Estimates, from a fitted model

For each compound: ML-estimated ε_0; ML-estimated band gap [electron volts]
Sr0.9Ba2.1MoCl2O5: 9.4 3.75
Cu3MoO6: 10.1 2.16
BaCl2O4: 7.3 3.51
SrGeSe2: 17.3 1.51
Co4Nd2Ca2O11: 18.8 0.89
Sr2Ba3P4O15: 10.7 7.26
Cu0.6Co2.4O4: 12.1 0.96
NbGdSr2O6: 31.6 3.98
PbPIO2: 22.5 3.02
Sn2O3: 10.5 2.54
Ni3SeO6: 8.8 3.02
SrZr2NiO6: 22.8 3.26
TiBi2O5: 53 3.09
EuPrO3: 22.0 3.39
Ba2.9Sr0.1FeIr2O8.5: 21.2 0.37
WPr2O6: 20.9 3.59
Ta2NdRbO7 (Pmc21): 43.0 3.96
Hf0.94Y0.06O1.943: 21.3 5.89
GeCO3: 4.86 5.15
Ca2CuWO6: 20.2 2.31
RbNaMoO4: 6.1 4.54
PbTi0.87Zr0.13O3: 117 3.73
KPrNb2O7: 58 3.49
Bi2LaBrO4: 25.7 2.22